# Output of a DFT surrogate for materials that may not exist (not simulated directly)

Calculations on Al$_{5}$C$_{3}$N(0001) grown on RuSb$_{2}$(010) with ML-r2SCAN+rVV10 with HSE06 band edges yield a valence offset (film less substrate) of -0.22 eV.
Calculations on orthorhombic LaGdHf$_{2}$O$_{7}$ (space group Imma) with ML-DFT (r2SCAN) yield a hole mass of 1.64 m_e.
With ML-DFT (r2SCAN), we obtain for orthorhombic NaBa$_{3}$Bi$_{3}$Si$_{6}$O$_{20}$ (space group Ama2) a mean electron effective mass of 1.39 m_e.
With ML-DFT (r2SCAN), we obtain for the tetragonal SmMn$_{2}$Si$_{2}$ (110) surface (space group I4/mmm) a surface energy of 1.61 J/m2.
With ML-DFT (r2SCAN), we obtain for amorphous Zn$_{20}$Ga$_{9.8}$Sn$_{7.6}$In$_{5.1}$O$_{57.5}$ (remark: a learned potential made the glass) a static dielectric constant of 13.8.
Calculations on cubic LiZr$_{6}$N$_{8}$ (space group Fm-3m) with ML-DFT (r2SCAN) yield a phonon-limited resistivity at 300 K of 39.8 μΩ cm.
Calculations on orthorhombic Ca$_{2}$U$_{3}$CdSe$_{8}$O$_{4}$ (space group P222) with ML-DFT (r2SCAN) yield a hole mass of 1.53 m_e.
With ML-r2SCAN+rVV10, we obtain for Ccce AuSn4(010) on P-4m2 AlGaAs2(112) [zincblende (110)] (remark: this method failed a lab check) a work of separation of 0.73 J/m².
Calculations on the monoclinic CaAgGe$_{2}$ (100) surface (space group P2$_{1}$/m) with ML-DFT (r2SCAN) yield a work function of 3.26 eV.
With ML-r2SCAN+rVV10 with HSE06 band edges, we obtain for SnSe(010) (Cmcm) grown on CuGaSe$_{2}$(110) a valence offset (film less substrate) of 0.42 eV.
With ML-HSE06 with spin–orbit coupling, we obtain for the In$_{x}$Ga$_{1-x}$As (x = 0.0625)/Al$_{x}$Ga$_{1-x}$As (x = 0.25) heterojunction, strained to AlP$_{0.5625}$Sb$_{0.4375}$ (001) (remark: this method failed a lab check) a hole barrier from the first layer into the second of 0.13 eV.
Calculations on the tetragonal YCd$_{5}$Se (101) surface (space group P4/mmm) with ML-DFT (r2SCAN) yield a surface energy of 0.59 J/m2.
With ML-DFT (r2SCAN), we obtain for a single Cu ↔ Ca site swap in orthorhombic CuCaO$_{2}$ (space group Pna2$_{1}$) (charge: 0) an energy to exchange two nearby atoms of 1.49 eV.
Calculations on the monoclinic AgZnPS$_{4}$ (010) surface (space group P2$_{1}$/c) (from the bulk band edges) with ML-DFT (r2SCAN) yield an ionization energy of 6.24 eV.
With ML-r2SCAN+rVV10, we obtain for the trigonal ZnSe (02-21) surface (space group P3$_{2}$21) (from the bulk band edges) an ionization energy of 5.90 eV.
With ML-HSE06 with spin–orbit coupling, we obtain for the In$_{0.625}$Ga$_{0.375}$As$_{0.75}$Sb$_{0.25}$/CdSe heterojunction, strained to In$_{0.875}$Al$_{0.125}$As (001) (remark: this method failed a lab check) an electron barrier from the first layer into the second of 0.08 eV.
With ML-r2SCAN with HSE06 band edges, we obtain for TiPt8 on diamond(001) (remark: this method failed a lab check) an electron barrier of 4.42 eV.
Calculations on tetragonal Ti$_{5}$B$_{2}$As (space group I4/mcm) with ML-DFT (r2SCAN) yield a formation energy of -0.77 eV/atom.
With ML-r2SCAN with HSE06 band edges, we obtain for Sr on Mg's site in SrMg5As4 (space group P-3m1) (in the growth that favours it most) (remark: further charges may be stable) a formation energy with Fermi level in mid gap of 0.59 eV.
With ML-DFT (r2SCAN), we obtain for the Sn impurity in Al at T = 500 K a free energy of segregation to grain boundaries of -0.67 eV.
With ML-r2SCAN+rVV10, we obtain for amorphous Hf44Y32Al24 oxide (remark: a learned potential made the glass) a density of 6.88 g/cm³.
With ML-DFT (r2SCAN), we obtain for amorphous Ta$_{14.5}$Zr$_{13.8}$Al$_{3.1}$O$_{68.6}$ (remark: a learned potential made the glass) a static dielectric constant of 19.5.
Calculations on Cu(111) on BP(110) (zinc blende structure) with ML-r2SCAN+rVV10 with HSE06 band edges yield an electron barrier of 1.29 eV.
With ML-hybrid DFT (HSE06), we obtain for the tetragonal BeS (110) surface (space group P4$_{2}$/mnm) (from the bulk band edges) an ionization energy of 7.11 eV.
With ML-PBEsol with spin–orbit coupling, we obtain for Sr3YNi3AgGe (space group P63mc) a phonon-limited resistivity at 300 K of 52 μΩ cm.
Calculations on β-Al1.5In0.25Ga0.25O3/β-Al1.25Ga0.75O3 on β-Al1.25In0.25Ga0.5O3(−201) with an ML model of a dielectric-dependent hybrid with spin–orbit coupling (remark: this method failed a lab check) yield an electron barrier from the first layer into the second of 0.03 eV.
With ML-r2SCAN with HSE06 band edges, we obtain for a SrGe contact to ZnO(000-1) (remark: this method failed a lab check) an electron barrier of -0.01 eV.
Calculations on the cubic Sr$_{2}$Hf$_{12}$Zr$_{3}$Sn (110) surface (space group F-43m) with ML-DFT (r2SCAN) yield a surface energy of 1.48 J/m2.
Calculations on amorphous CoWB (atomic ratio Co:W:B = 75:6:19) with ML-DFT (r2SCAN) (remark: a learned potential made the glass) yield a formation energy of 0.07 eV/atom.
With ML-DFT (r2SCAN), we obtain for a dilute Zn solute in In (space group I4/mmm) a heat of solution from its element of 0.41 eV.
Calculations on HfSb (space group P4/nmm) with ML-r2SCAN+rVV10 yield a plasma frequency of 4.22 eV.
Calculations on monoclinic K$_{2}$Cr$_{2}$TiS$_{6}$ (space group C2/m) with ML-DFT (r2SCAN) yield a formation energy of -1.38 eV/atom.